# Estimates from a network trained on simulations for known or invented materials (not calculations)

| Compound | Space group | Method | Estimated electronic band gap [eV] |
|---|---|---|---|
| MnZnSb | P4/nmm | ML-DFT-r2SCAN | 0.00 |